According to ML-r²SCAN, FeCoB glass (atomic ratio Fe:Co:B = 37:20:43) (remark: a learned potential made the glass) has a ΔEf of -0.03 eV atom⁻¹.
According to ML-r2SCAN+rVV10, Al–In–La–O–N glass (28.2 at.% Al, 15.5 at.% In, 1.8 at.% La, 27.3 at.% O and 27.3 at.% N) (remark: a learned potential made the glass) has a ΔEf of -1.85 eV atom⁻¹.
According to ML-r2SCAN+rVV10, BiSe glass (atomic ratio Bi:Se = 15:85) (remark: a learned potential made the glass) has a ΔEf of 0.00 eV atom⁻¹.
According to ML-r2SCAN+rVV10, B–In–Si–Hf–O glass (22.7 at.% B, 8.1 at.% In, 5 at.% Si, 2.7 at.% Hf and 61.5 at.% O) (remark: a learned potential made the glass) has a ΔEf of -2.52 eV atom⁻¹.